Estimated by a model fitted to DFT

We ran surrogate DFT-HSE06 on the Re–Y complex (Re_{Si}–Y_{Si}) in low quartz (SiO2) and found that its binding energy of the complex (isolated defects minus complex) for neutral defects is 3.73 eV.

When Be on Zr's site next to Te on O's site in monoclinic ZrO2 (P21/c) is calculated with ML-DFT-HSE06 (remark: shallow levels aren't counted), the charge-state transition level (0/-2) referenced to the VBM is 2.63 eV.

We ran estimated DFT-HSE06 on Mg on Ti's site next to interstitial Fe in anatase TiO2 (I41/amd) (remark: shallow levels aren't counted) and found that its charge-state transition level (+3/+1) referenced to the VBM is 0.84 eV.

When the Cu–F complex (Cu_{i}–F_{i}) in 4H-SiC is calculated with ML-DFT-HSE06, the binding energy of the complex (isolated defects minus complex) for Cu_{i}^{•} + F_{i}^{•} -> (Cu_{i}-F_{i})^{••} is 0.08 eV.

We ran ML-predicted DFT-HSE06 on the Mg–Mg complex (Mg_{Al}–Mg_{Al}) in sapphire (Al2O3) and found that its binding energy of the complex (isolated defects minus complex) for EF = Ev + Eg/2 is -0.51 eV.

We ran ML-DFT-HSE06 on Vac_{O}-mediated C_{O} diffusion in bixbyite In2O3 (q = 0) and found that its migration barrier is 1.99 eV.

We ran ML-predicted DFT-HSE06 on the Ti–vacancy complex (Ti_{Ga}–Vac_{Ga}) in GaAs (remark: shallow levels aren't counted) and found that its charge-state transition level (-2/-3) referenced to the VBM is 1.33 eV.

When Mn on Al's site next to interstitial H in wurtzite AlN (P63mc) is calculated with surrogate DFT-HSE06, the binding energy of the complex (isolated defects minus complex) for neutral defects is 3.09 eV.

We ran ML-DFT-HSE06 on the C–Li complex (C_{O}–Li_{Mg}) in MgO and found that its binding energy of the complex (isolated defects minus complex) for C_{O}^{•} + Li_{Mg}′ -> (C_{O}-Li_{Mg})^{×} is 1.02 eV.

When Vac_{C}-mediated Sc_{C} diffusion in diamond-cubic C (q = -1) is calculated with ML-estimated DFT-r2SCAN, the migration barrier is 7.95 eV.

When Vac_{Nb}-mediated Au_{Nb} diffusion in Nb is calculated with surrogate DFT-r2SCAN, the migration barrier is 1.25 eV.

We ran ML-estimated DFT-HSE06 on the Mg–vacancy complex (Mg_{Si}–Vac_{O}) in hafnon (HfSiO4) and found that its binding energy of the complex (isolated defects minus complex) for p-type limit, EF = Ev is 1.04 eV.

When the Ca–In complex (Ca_{Si}–In_{Si}) in zircon (ZrSiO4) is calculated with ML-DFT-HSE06, the binding energy of the complex (isolated defects minus complex) for Ca_{Si}′ + In_{Si}′ -> (Ca_{Si}-In_{Si})′′ is -0.13 eV.

When interstitial Co next to interstitial vanadium (V, which isn't a vacancy) in diamond cubic Si (Fd-3m) is calculated with ML-estimated DFT-HSE06 (remark: shallow levels aren't counted), the charge-state transition level (+1/0) referenced to the VBM is 0.75 eV.

When diffusion of interstitial B in orthorhombic YF3 (q = -1) is calculated with ML-DFT-r2SCAN, the migration barrier is 1.07 eV.

When the Be–Hf complex (Be_{B}–Hf_{B}) in cubic BAs is calculated with ML-DFT-HSE06, the binding energy of the complex (isolated defects minus complex) for EF = Ev + Eg/2 is 0.51 eV.

When Vac_{Sc}-mediated Ca_{Sc} diffusion in bixbyite Sc2O3 (q = -4) is calculated with estimated DFT-HSE06, the migration barrier is 2.56 eV.

We ran surrogate DFT-HSE06 on Ta on Ge's site next to Y on Ge's site in rutile GeO2 (P42/mnm) (remark: shallow levels aren't counted) and found that its charge-state transition level (+1/0) referenced to the VBM is 0.35 eV.

When Al on Hf's site next to interstitial N in monoclinic HfO2 (P21/c) is calculated with surrogate DFT-HSE06, the binding energy of the complex (isolated defects minus complex) for neutral defects is 3.05 eV.

We ran ML-DFT-HSE06 on the Na–Ti complex (Na_{Cd}–Ti_{Cd}) in CdTe and found that its binding energy of the complex (isolated defects minus complex) for Na_{Cd}′ + Ti_{Cd}^{••} -> (Na_{Cd}-Ti_{Cd})^{•} is 0.61 eV.

When the Al–Cl complex (Al_{Ga}–Cl_{i}) in beta-Ga2O3 is calculated with ML-predicted DFT-HSE06, the binding energy of the complex (isolated defects minus complex) for Fermi level at the host's own trapped hole's level is 0.17 eV.

When the Cl–Mn complex (Cl_{N}–Mn_{Ga}) in GaN is calculated with ML-predicted DFT-HSE06, the binding energy of the complex (isolated defects minus complex) for Cl_{N}^{••} + Mn_{Ga}^{×} -> (Cl_{N}-Mn_{Ga})^{••} is 0.59 eV.

We ran ML-estimated DFT-r2SCAN on Vac_{Pt}-mediated Ga_{Pt} diffusion in Pt and found that its migration barrier is 1.2 eV.

We ran ML-predicted DFT-HSE06 on the Hf–vacancy complex (Hf_{Si}–Vac_{Si}) in β-Si3N4 (remark: shallow levels aren't counted) and found that its charge-state transition level (+1/0) referenced to the VBM is 0.12 eV.

When the H–W complex (H_{i}–W_{i}) in tungstenite (WS2) (P63/mmc, hexagonal) is calculated with ML-DFT-HSE06, the binding energy of the complex (isolated defects minus complex) for neutral defects is 1.83 eV.

We ran estimated DFT-HSE06 on C on S's site next to interstitial F in 2H-MoS2 (P63/mmc) (remark: shallow levels aren't counted) and found that its charge-state transition level (-1/-2) referenced to the VBM is 1.31 eV.

We ran surrogate DFT-HSE06 on the Cu–N complex (Cu_{i}–N_{i}) in GaP (remark: shallow levels aren't counted) and found that its charge-state transition level (+1/0) under the CBM is 1.79 eV.

We ran surrogate DFT-r2SCAN on diffusion of interstitial Br in rhombohedral LaAlO3 (q = -1) and found that its migration barrier is 1.3 eV.

When diffusion of interstitial Cd in garnet Y3Al5O12 (q = +2) is calculated with ML-estimated DFT-r2SCAN, the migration barrier is 0.66 eV.

When diffusion of interstitial Ta in ordered ferroelectric Hf0.5Zr0.5O2 (q = +3) is calculated with ML-DFT-r2SCAN, the migration barrier is 2.29 eV.

We ran ML-estimated DFT-HSE06 on the Cl–Mg complex (Cl_{N}–Mg_{B}) in BN (F-43m, cubic) and found that its binding energy of the complex (isolated defects minus complex) for Cl_{N}^{×} + Mg_{B}′ -> (Cl_{N}-Mg_{B})′ is 1.01 eV.

When the C–Cu complex (C_{Ca}–Cu_{Ca}) in cubic CaF2 is calculated with ML-predicted DFT-HSE06 (remark: shallow levels aren't counted), the charge-state transition level (+1/-1) referenced to the VBM is 5.34 eV.